Estimated by a model fitted to DFT

compound & space group & system & functional & remark & result \\
\hline
elemental silicon-I & - & cobalt–chlorine complex (Co_i–Cl_i) & ML-HSE06 & - & binding energy (positive if they attract) (Cl_i(+1) + Co_i(+1) → Cl_i–Co_i(+2)) 0.01 eV \\
wurtzite zinc monoxide & P63mc & zirconium–nitrogen complex (Zr_Zn–N_O) & ML-HSE06 & shallow levels aren't counted & transition level above valence band (+2/+1) 0.06 eV \\
wurtzite gallium mononitride & - & nitrogen–carbon complex (N_i–C_i) & estimated HSE06 & shallow levels aren't counted & transition level above valence band (+1/0) 2.57 eV \\
zinc-blende GaSb & F-43m & Ag on Ga's site next to Cu on Ga's site & surrogate HSE06 & - & binding energy (positive if they attract) (Ag_Ga(0) + Cu_Ga(-1) → Ag_Ga–Cu_Ga(-1)) 0.21 eV \\
anatase titanium(IV) oxide & - & fluorine–carbon complex (F_O–C_O) & ML-estimated HSE06 & - & binding energy (positive if they attract) (C_O(-2) + F_O(+1) → C_O–F_O(-1)) 0.28 eV \\
3C-carborundum & - & manganese–copper complex (Mn_i–Cu_i) & surrogate HSE06 & - & binding energy (positive if they attract) (Cu_i(+1) + Mn_i(0) + e⁻ → Cu_i–Mn_i(0)) 1.01 eV \\
bixbyite diindium trioxide & - & lithium–hafnium complex (Li_In–Hf_In) & ML-HSE06 & - & binding energy (positive if they attract) (Hf_In(+1) + Li_In(+1) → Hf_In–Li_In(+2)) -0.07 eV \\
germanium-I & - & lithium–lithium complex (Li_i–Li_i) & estimated HSE06 & - & binding energy (positive if they attract) (Li_i(+1) + Li_i(+1) + 2 e⁻ → Li_i–Li_i(0)) 0 eV \\
monoclinic hafnium(IV) oxide & - & nickel–hafnium complex (Ni_i–Hf_i) & ML-estimated HSE06 & - & binding energy (positive if they attract) (between neutral defects) 0.89 eV \\
rhombohedral lanthanum aluminium oxide & - & tin interstitial migration, net charge +4 & ML-r2SCAN & - & migration barrier 2.3 eV \\
wurtzite aluminium nitride & P63mc & oxygen–lutetium complex (O_N–Lu_Al) & estimated HSE06 & - & binding energy (positive if they attract) (Fermi level at mid-gap) 0.47 eV \\
α-aluminum(III) oxide & R-3c & magnesium–bromine complex (Mg_Al–Br_O) & ML-HSE06 & - & binding energy (positive if they attract) (Br_O(+1) + Mg_Al(0) → Br_O–Mg_Al(+1)) 1.01 eV \\